Surrogate-model predictions

At the surrogate r2SCAN+rVV10 level, WC(10-11) on top of SrF2(111) (remark: this method failed a lab check: work of separation) shows an ideal work of separation (W_sep) of 0.78 J/m².
At the surrogate r2SCAN+rVV10 level, RbHoS2(11-20) on top of PbCl2(001) shows an ideal work of separation (W_sep) of 0.5 J/m².